Estimated by a model fitted to DFT

ML-HSE predicts that an As-on-Si substitution paired with an In-on-C substitution in 4H-SiC in No. 186 has a binding energy (positive if they attract) (between neutral defects) of 2.61 eV.